The S vacancy in GeTeS (space group I-4) was studied in ML-DD-RSH-CAM (remark: further charges may be stable), where its acceptor ionization energy (0/1−) equals 1.6 eV.
CaF2(110) covered by CuTe(001) was studied in ML-r²SCAN+rVV10 with HSE06 band edges (remark: this method failed a lab check), where its electron barrier height equals 5.3 eV.